ML-r2SCAN+rVV10 predicts that a Pnma PtGe (001)/P2/c ScNbO4 (010) stack (remark: this method failed a lab check) has a work of separation (WoS) of 0.7 J/m². ML-r2SCAN+rVV10 gives amorphous Hf56Al39Zr5 oxynitride with 31% N (remark: a learned potential made the glass) an energy of formation from the elements of -2.9 eV atom⁻¹.